Surrogate-model predictions

formula, system, functional, "pairing energy (Fermi level at the host's own trapped hole's level, positive means attraction) [eV]"
m-zirconium(IV) oxide, defect pair of interstitial Mn and a substitutional Nb impurity at the Zr site (Mnᵢ–Nb_Zr), ML-estimated HSE06 hybrid DFT, -0.49